Estimated by a model fitted to DFT

film of Fm-3m NiSi2(110) on Pn-3m SiC2N4(110) by ML-predicted r2SCAN+rVV10 (remark: this method failed a lab check: work of separation) -> separation work 0.5 J/m²
P63/mmc C(0001) on I4/mmm Ca4As2O(101) by ML-predicted r2SCAN+rVV10 (remark: this method failed a lab check: work of separation) -> separation work 0.4 J/m²
film of P63/mmc Ho(10-11) on Pmmn Cu3Sn(021) by ML-predicted r2SCAN+rVV10 -> separation work 2.7 J/m²
film of I-4 Ni3P(110) on R-3m La2GeI2(0001) by ML-predicted r2SCAN+rVV10 (remark: this method failed a lab check: work of separation) -> separation work 0.4 J/m²
I41md TaAs(103) on Fm-3m NiO(100) by ML-predicted r2SCAN+rVV10 (remark: this method failed a lab check: work of separation) -> separation work 1.1 J/m²
film of I4/mmm TaNi2(110) on P4/nmm WO3(001) by ML-predicted r2SCAN+rVV10 (remark: this method failed a lab check: work of separation) -> separation work 1.4 J/m²
N-terminated tungsten carbide-structured TaN(0001)–Co(0001) interface by ML-predicted r2SCAN+rVV10 (remark: this method has passed no lab check, and failed one on pairs that react) -> ideal work of separation (W_sep) 3.7 J/m²
film of C2/c LiTa3O8(110) on Fm-3m PbF2(110) by ML-predicted r2SCAN+rVV10 -> separation work 0.2 J/m²
film of P63/mmc Mg(0001) on Pm-3m ScF3(100) by ML-predicted r2SCAN+rVV10 (remark: this method failed a lab check: work of separation) -> separation work 0.6 J/m²
film of I-42m Cu2ZnSiTe4(110) on P4/nmm LaOBr(001) by ML-predicted r2SCAN+rVV10 -> separation work 0.2 J/m²
P6/mmm AlB2(0001) on Pm-3m TbZn(111) by ML-predicted r2SCAN+rVV10 -> separation work 3.5 J/m²
film of F-43m CdTe(111)B on P63mc BeO(0001)A by ML-predicted r2SCAN+rVV10 -> separation work 0.7 J/m²